Machine-learning estimates, not calculations

Task: estimate the ML-estimated HSE06 hybrid DFT result for Ca on Hf's site next to Mg on Zr's site in HfZrO4 (Pc) (an ordered alloy).
Answer: binding energy (positive if they attract) (between neutral defects) 1.3 eV